A fitted model's guesses for materials that may not exist:

When Fm-3m CaS(100) on Pnnm Bi2O2S(110) is calculated with ML-r2SCAN+rVV10, the interface dipole is 0.21 eV.
We ran ML-r2SCAN+rVV10 on Ta(100) (Im-3m)/BeS(110) (F-43m) and found that its interface dipole is -0.44 eV.
When ZrAl3(001) (I4/mmm)/PbTiO3(100) (P4mm) is calculated with ML-r2SCAN+rVV10, the interface dipole is 0.57 eV.
We ran ML-r2SCAN+rVV10 on TiO2(112) (I41/amd)/CdTe(110) (F-43m), lattice match 3 and found that its interface dipole is 0.30 eV.